Predictions of a model fitted to DFT (not simulated directly).

compound & functional & electron Schottky barrier [eV] \\
\hline
Ir (001) on a wurtzite-structured GaN (10−10) substrate & ML-r2SCAN+rVV10 with HSE06 band edges & 1.7 \\